These calculated values have been blurred a little, so none is exact

approximate HSE06 predicts that a titanium–tin defect pair (Ti_Hf–Sn_Hf) in m-hafnia has a binding energy (positive if they attract) (Sn_Hf(-2) + Ti_Hf(-1) → Sn_Hf–Ti_Hf(-3)) of -0.55 eV.